Surrogate-model predictions for known or invented materials (not simulated directly)

| Crystal | Functional | Valence offset (film less substrate) [eV] |
|---|---|---|
| monoclinic YTaO4(001)/tetragonal SnO2(101) interface | ML-r2SCAN+rVV10 with HSE06 band edges | -0.17 |
| tetragonal RuIn3(101)/orthorhombic La2TiO5(001) interface | ML-r2SCAN+rVV10 with HSE06 band edges | 3.30 |
| R-3m B6As(10-11) on I41/a BaAu2O4(100) | ML-r2SCAN+rVV10 with HSE06 band edges | 0.44 |
| cubic SrF2(111)/cubic SnTe(110) interface | ML-r2SCAN+rVV10 with HSE06 band edges | -5.61 |
| Pm-3m Ca3SnO(100) on P63/mmc MoTe2(0001) | ML-r2SCAN+rVV10 with HSE06 band edges | 1.53 |
| rhombohedral NaScO2(0001)/scheelite-type CaZnF4(101) interface | ML-r2SCAN+rVV10 with HSE06 band edges | 3.06 |
| cation-ordered rock-salt Li3NbO4(100)/orthorhombic Sr3P4(010) interface | ML-r2SCAN+rVV10 with HSE06 band edges | -3.73 |
| monoclinic GeS2(001)/hexagonal MoS2(0001) interface | ML-r2SCAN+rVV10 with HSE06 band edges | -1.55 |